Calculated results with some random noise added

formula & space group & case & theory & remark & pairing energy (positive = bound) for Fermi level at the host's own trapped hole's level [eV] \\
\hline
monoclinic HfO2 & P2_1/c & Si–La defect pair (Si_Hf–La_Hf) & approximate HSE & the host may rearrange around La_Hf–Si_Hf(+2); the host may rearrange around La_Hf(+2) & 0.79 \\